Neural-network predictions for materials that may not exist.

With ML-r2SCAN+U, we obtain for ZnCo3Mo4Se4O24 [P21] a shear modulus of 27 GPa.
With ML-r2SCAN, we obtain for Al2CdSe2N4O6 [Aem2] a shear modulus of 23 GPa.
Calculations on SrMoO4(112) (scheelite structure) covered by Be(0001) with ML-r2SCAN+rVV10 with HSE06 band edges yield an Ec − EF at the interface of 1.0 eV.
With ML-r2SCAN+U, we obtain for MgAuCaSbO6 [C2/c, #15] a compression modulus of 113 GPa.